Q: What does ML-r2SCAN give for amorphous Si₀.₉₂La₀.₀₈O₁.₄₇₄N₀.₃₂₄ (remark: a learned potential made the glass)?
A: The formation energy is -2.6 eV/atom.

Q: What does ML-r2SCAN give for amorphous Si₀.₈₇Al₀.₁₃O₁.₁₇₈N₀.₅₀₅ (remark: a learned potential made the glass)?
A: The formation energy is -2.3 eV/atom.

Q: What does ML-r²SCAN+D3 give for amorphous Ga₁₃Ge₆₄S₂₃ (remark: a learned potential made the glass)?
A: The formation energy is -0.2 eV/atom.

Q: What does ML-r2SCAN give for amorphous Si77La23 oxynitride with 16% N (remark: a learned potential made the glass)?
A: The formation energy is -2.8 eV/atom.

Task: estimate the ML-r2SCAN result for amorphous Si73Y17Ti10 oxynitride with 17% N (remark: a learned potential made the glass).
Answer: formation energy -2.7 eV/atom

Task: estimate the ML-r²SCAN+D3 result for amorphous Ge₂₆Sb₆S₆₈ (remark: a learned potential made the glass).
Answer: formation energy -0.2 eV/atom

Task: estimate the ML-r²SCAN+D3 result for amorphous Ge16Si8Se54Te22 (remark: a learned potential made the glass).
Answer: formation energy -0.1 eV/atom

Q: What does ML-r²SCAN+D3 give for amorphous Ga₁₂As₁₄Te₆₃Se₁₁ (remark: a learned potential made the glass)?
A: The formation energy is 0.0 eV/atom.

Q: What does ML-r²SCAN+D3 give for amorphous Ge34As12Se54 (remark: a learned potential made the glass)?
A: The formation energy is -0.1 eV/atom.

Task: estimate the ML-r²SCAN+D3 result for amorphous Ge₁₆Te₂₈Se₅₆ (remark: a learned potential made the glass).
Answer: formation energy -0.1 eV/atom

Q: What does ML-r2SCAN give for amorphous Al₀.₅₅Si₀.₄₅O₁.₄₀₉N₀.₂₁₁ (remark: a learned potential made the glass)?
A: The formation energy is -2.7 eV/atom.

Q: What does ML-r2SCAN give for amorphous (La₂O₃)₀.₃₄₄(Y₂O₃)₀.₂₁₉(SiO₂)₀.₄₃₈ (remark: a learned potential made the glass)?
A: The formation energy is -3.5 eV/atom.

Task: estimate the ML-r2SCAN result for amorphous (SiO₂)₀.₇₃₁(La₂O₃)₀.₁₄₃(MgO)₀.₁₂₆ (remark: a learned potential made the glass).
Answer: formation energy -3.1 eV/atom

Task: estimate the ML-r2SCAN result for amorphous Ag63Si37 oxide (remark: a learned potential made the glass).
Answer: formation energy -1.9 eV/atom

Q: What does ML-r2SCAN give for Ge-Y-O-N glass (cation ratio Ge:Y = 75:25, N/(N+O) = 0.09) (remark: a learned potential made the glass)?
A: The formation energy is -2.3 eV/atom.

Task: estimate the ML-r2SCAN result for amorphous As50La47Ti3 oxynitride with 10% N (remark: a learned potential made the glass).
Answer: formation energy -2.7 eV/atom

Q: What does ML-r²SCAN+D3 give for amorphous Ge14Si4Te74Se8 (remark: a learned potential made the glass)?
A: The formation energy is 0.1 eV/atom.

Task: estimate the ML-r²SCAN+D3 result for amorphous Ge₃₁Te₁₉Se₅₀ (remark: a learned potential made the glass).
Answer: formation energy -0.1 eV/atom

Task: estimate the ML-r²SCAN+D3 result for amorphous Ga₁₁Ge₁₃Si₂₅Se₅₁ (remark: a learned potential made the glass).
Answer: formation energy -0.3 eV/atom

Task: estimate the ML-r2SCAN result for amorphous (SiO₂)₀.₈₁₇(Ta₂O₅)₀.₁₈₃ (remark: a learned potential made the glass).
Answer: formation energy -2.9 eV/atom

Q: What does ML-r2SCAN give for amorphous (Al₂O₃)₀.₃₉₉(MgO)₀.₃₀₈(SiO₂)₀.₁₆₈(TiO₂)₀.₁₂₆ (remark: a learned potential made the glass)?
A: The formation energy is -3.1 eV/atom.

Q: What does ML-r²SCAN+D3 give for amorphous Ge17As8Sb15Te51S9 (remark: a learned potential made the glass)?
A: The formation energy is 0.0 eV/atom.

Task: estimate the ML-r2SCAN result for amorphous Si40Ti37Y23 oxynitride with 23% N (remark: a learned potential made the glass).
Answer: formation energy -2.7 eV/atom

Q: What does ML-r2SCAN give for amorphous Al58Si42 oxynitride with 23% N (remark: a learned potential made the glass)?
A: The formation energy is -2.5 eV/atom.